Source of all values: a machine-learned model estimating the named method's output, not calculations or measurements. Some random noise has been added.

Estimated work of adhesion (energy per area to part the interface into relaxed surfaces, leaving the impurity where the energy is lower) for In(101) deposited over Cl at a coverage of 0.64 ML on TaN-ended Ta2N(-12-11) (ε-Fe2N structure) (remark: not checked against measurements) (surrogate r2SCAN): 0.2 J/m2.
Method: surrogate r2SCAN; property: dopant segregation energy; structure: a single Zn interstitial where WGe2 (MoSi2 type) meets Si(111) (remark: an idealized interface); value: -1.4 eV.
The predicted capture energy (drop in energy on adding one neutral interstitial to the neutral cluster) for the dopant-decorated vacancy In2V in Ge after capturing an extra Fe atom between lattice sites, using surrogate HSE06, is about 2.0 eV.
Note that the surrogate r2SCAN bulk-to-interface segregation energy for an interface between Pt3Pb and Si(001) containing one Ti atom in an interstitial position (remark: an idealized interface) is -1.7 eV.
Checked the surrogate r2SCAN interfacial work of separation for Mo(110) deposited over Cl impurities at 9.2e14 cm⁻² on TiN(110) (rock salt structure) (remark: not checked against measurements) and got about 0.90 J/m2.
Surrogate r2SCAN puts the relaxed film-substrate work of separation for the La(111)/Ti2N(101) (anti-rutile structure) interface with 3.5e14 atoms/cm² of B (remark: not checked against measurements) at 2.4 J/m².
Entry for the C-on-Si substitution located at the Si(001)/LaGe (relaxed from COD 7222537) boundary (remark: an idealized interface): surrogate r2SCAN solute segregation energy (energy with the dopant at its preferred interface site less that with it in the semiconductor) = about -0.09 eV.
Surrogate r2SCAN predicts the dopant segregation energy (positive if the dopant prefers the semiconductor interior to every interface site) for Mg on a host lattice site at the plane of contact between BaSi and Ge(111) (remark: an idealized interface) to be about -1.12 eV.
We report the surrogate r2SCAN interfacial work of separation (both surfaces relaxed, impurity retained by the one that binds it more strongly) for Rh(111) on rutile-type IrO2(101) with H at 0.47 monolayer coverage where the two meet (remark: not checked against measurements) as about 1.8 J/m².
At the surrogate HSE06 level, the binding energy (cost of moving the two defects far apart, all species neutral) for one Au atom in an interstitial position and one B atom in place of a host Mg atom in adjacent positions in the MgO (Fm-3m) lattice is 6.83 eV.
Going by surrogate r2SCAN, the work of separation after relaxation for Ru(0001) on Si-ended X1 oxyorthosilicate-type La2SiO5(010) with Zr at an areal density of 12.9 nm^-2 between them (remark: not checked against measurements) should be about 2.01 J/m2.
For the Cr_i defect at the interface of amorphous Ti0.6Zn0.4O1.6 on SiGe(001) (remark: an idealized interface; a learned potential made the glass), we find the surrogate r2SCAN segregation energy (dopant energy at the best interface site minus that inside the semiconductor) to be about -1.1 eV.
Applied to the Rh(111)/rutile-type MgF2(101) junction incorporating 9.8 F atoms per square nanometre (remark: not checked against measurements), surrogate r2SCAN gives the relaxed interfacial work of separation as 0.3 J/m2.
The table lists the surrogate HSE06 binding energy (drop in energy from two distant neutral defects to one neutral pair) for rutile SnO2 containing interstitial N and a single B interstitial as nearest neighbours as 3.0 eV.
The binding energy (separated minus paired, all defects neutral) obtained with surrogate HSE06 for the Cl-on-S substitution next to one Si atom in place of a host Mo atom in monolayer MoS2 is 2.7 eV.
The surrogate HSE06 value of the total neutral-cluster binding energy for a dopant-vacancy complex of composition NTe3V in Si is 10.7 eV.
For Rh(111) on β-gallia-type Ga2O3(010) with a sheet density of 3.6e14 B atoms per cm² between them (remark: not checked against measurements), we find the surrogate r2SCAN film-substrate work of separation (including relaxation, with the impurity remaining on the surface where it is more stable) to be about 2.59 J/m2.
